Surrogate-model predictions for possibly hypothetical materials (not first-principles results).

orthorhombic B4PrV (Pbam, orthorhombic), interchange of one B atom and one V atom, charge: 0 / ML-r²SCAN / energy cost of swapping two nearby atoms: 4.39 eV
triclinic O6Sb2W (P-1, triclinic) / ML-r²SCAN / electronic part of the relative permittivity at the r²SCAN level: 5.52
amorphous Si8Ge8Te65Se19 / ML-r²SCAN+D3 (remark: a learned potential made the glass) / ΔE_form: 0.00 eV atom⁻¹
CaTiSe3 (P63/mmc), (10-12) surface / ML-r²SCAN+rVV10 / vacuum work function: 5.39 eV
monoclinic Na2BeF4 (sodium tetrafluoroberyllate) (Cm, monoclinic) / ML-HSE / estimated electronic band gap: 9.09 eV
orthorhombic Mg3Se4Zn (Pmn21, orthorhombic) / ML-r²SCAN+D4 / shear modulus G: 18.5 GPa
orthorhombic Be2La4Ni2Pd3 (Pmm2, orthorhombic) / ML-GGA-PBEsol / bulk resistivity at room temperature: 53 μΩ cm
cubic Mn (manganese) (I-43m, cubic), silver dissolved at low concentration / ML-r²SCAN / E_sol relative to the pure solute element: 0.33 eV
orthorhombic CoMg2Mo4O11Si (P21212, orthorhombic) / ML-HSEsol / formation enthalpy: -2.22 eV atom⁻¹
a-SiCaBOxNy (Si:Ca:B = 70:25:5, O:N = 60:40) / ML-r²SCAN+rVV10 (remark: a learned potential made the glass) / per-atom formation energy: -2.27 eV atom⁻¹
trigonal Au3Li3Sn (P-31m, trigonal), (0001)-oriented surface / ML-r²SCAN+rVV10 / vacuum work function: 3.80 eV
D8m pentatungsten trisilicide (110) contact on orthorhombic Si2CN4(100) / ML-r²SCAN+rVV10 with HSE06 band edges (remark: this method failed a lab check) / electron Schottky barrier: 3.25 eV
amorphous Ti39Pb32Zr29 oxide / ML-r²SCAN+rVV10 (remark: a learned potential made the glass) / per-atom formation energy: -2.95 eV atom⁻¹
monoclinic PaPb2Se6Tl3 (C2/m, monoclinic) / ML-r²SCAN+rVV10 / estimated electronic band gap: 1.30 eV
Cu2BeGeS4 (I-4) / ML-HSE / estimated electronic band gap: 2.24 eV
hexagonal Pt3Pu5ReTc3 (P63/mcm, hexagonal), (11-22)-oriented surface / ML-GGA-PBEsol / vacuum work function: 3.51 eV